Machine-learning estimates, not calculations

Pt₃Ge(112)/Bi₂O₂Se(103) | estimated r2SCAN+rVV10 (remark: this method failed a lab check: work of separation) | W_sep: 1.5 J/m2
Pa-3 PdSb2(111) on R-3m Bi(0001) | estimated r2SCAN+rVV10 | W_sep: 1.2 J/m2
P63/mmc Ru(0001) on I-42m Ag2BaGeS4(100) | estimated r2SCAN+rVV10 (remark: this method failed a lab check: work of separation) | W_sep: 1.8 J/m2
Pm-3m ScAl3(111) on Pm-3m LiTl(110) | estimated r2SCAN+rVV10 | W_sep: 1.5 J/m2
TaN(101̄0) (P6̄2m)/YAlO₃(110) | estimated r2SCAN+rVV10 (remark: this method failed a lab check: work of separation) | W_sep: 2.8 J/m2
WB₂(0001)/ScSi(111) | estimated r2SCAN+rVV10 | W_sep: 4 J/m2
ThGe(100)/RbSmO₂(0001) | estimated r2SCAN+rVV10 (remark: this method failed a lab check: work of separation) | W_sep: 0.3 J/m2
Ag₂F(011̄1)/LiGa(110) | estimated r2SCAN+rVV10 | W_sep: 2.1 J/m2
cubic CdSe(100)/TlInSe₂(211) | estimated r2SCAN+rVV10 | W_sep: 0.5 J/m2
Zr₃Ge(100)/hexagonal CuAlO₂(101̄0) | estimated r2SCAN+rVV10 (remark: this method failed a lab check: work of separation) | W_sep: 2.1 J/m2
Ni₃Si(100)/NbSb₂(101̄) | estimated r2SCAN+rVV10 | W_sep: 2.7 J/m2
CoGa₃(001)/TaNi₂(001) | estimated r2SCAN+rVV10 | W_sep: 3.8 J/m2
interface between Co(0001) and tetragonal zirconia-structured HfO₂(101) | estimated r2SCAN+rVV10 (remark: this method failed a lab check: a work of adhesion's change between two substrates) | W_sep: 1.4 J/m2
PdGe(101)/BaS₃(100) | estimated r2SCAN+rVV10 (remark: this method failed a lab check: work of separation) | W_sep: 1.1 J/m2
AgAlSe₂(101)/SiSe₂(010) | estimated r2SCAN+rVV10 | W_sep: 0.3 J/m2
ZrSi(010)/Ni₃Sn₄(001) | estimated r2SCAN+rVV10 | W_sep: 2.3 J/m2
Ta(100)/MnPS₃(001) | estimated r2SCAN+rVV10 (remark: this method failed a lab check: work of separation) | W_sep: 3.1 J/m2
Os(0001)/ZrPtGe(001) | estimated r2SCAN+rVV10 | W_sep: 4 J/m2
Fm-3m LaBi(100) on Pm-3m YAg(100) | estimated r2SCAN+rVV10 | W_sep: 1.6 J/m2
P63/mmc MnTe(10-10) on C2/m Zn2V2O7(111) | estimated r2SCAN+rVV10 | W_sep: 0.9 J/m2
YSb(100)/BaHCl(101) | estimated r2SCAN+rVV10 (remark: this method failed a lab check: work of separation) | W_sep: 1 J/m2
ZrGe(001)/SrBr₂(100) | estimated r2SCAN+rVV10 (remark: this method failed a lab check: work of separation) | W_sep: 0.6 J/m2
MgTa₂O₆(101)/ZnWO₄(010) | estimated r2SCAN+rVV10 | W_sep: 0.9 J/m2
V₃S(110)/CaMg₂Bi₂(0001) | estimated r2SCAN+rVV10 (remark: this method failed a lab check: work of separation) | W_sep: 1.2 J/m2